# Surrogate-model predictions for real and hypothetical materials (not calculations)

[ML-DFT (r2SCAN)] Tb₃Ni₂Si₄ in #12, (112) facet: surface energy = 1.4 J/m2
[ML-DFT-PBEsol] La₂Pd₆Si₃ in #189, (202̄1) facet: surface energy = 1.4 J/m2